Values estimated by a neural network for materials that may not exist (not simulated directly).

According to ML-r²SCAN+rVV10, Y5Bi4 intermetallic in No. 87 has a ΔE_f of -0.94 eV/atom.